Compound & Functional & Remark & Young's modulus E [GPa] \\
\hline
a-CoFeB (atomic ratio Co:Fe:B = 62:29:9) & ML-r²SCAN & a learned potential made the glass; the modulus is about 15% above a fully relaxed glass's & 161 \\